Machine-learning estimates, not calculations

| Crystal | Functional | Remark | Work of separation [J/m2] |
|---|---|---|---|
| KMgF$_3$(110) [Pm$\bar{3}$m]/Sr$_3$As$_4$(010) [Fdd2] | estimated r2SCAN+rVV10 | - | 0.8 |
| film of Ca(111) on SrVO$_3$(110) (cubic perovskite type) | estimated r2SCAN+rVV10 | this method has passed no lab check, and failed one on pairs that react | 1.9 |